Estimates, from a fitted model

Table. ML-estimated bulk modulus [GPa].
Sr0.8Ba1.2ZrMnO6: 146
Rh4Os (space group Fm-3m, no. 225): 287
BaLiTe2: 29.4
Zn6Pd16As7: 133
Co3Ge: 192
Fe2CuSe3 (space group Pnma, no. 62): 38.4
Ag2ZnC4N4: 20.1
DyTeBr (space group P3m1): 25.5
LaNi: 53
Ti3Ru (space group Cmcm, no. 63): 147
NbF2: 99
Ba2NiSeO6: 92
Sm2.85Nd0.15Rh2 (space group R-3): 74
Sr0.94Os3.7Ru0.3Sb12.08: 107
Hf3TiP8: 147
CsBiO2: 24.2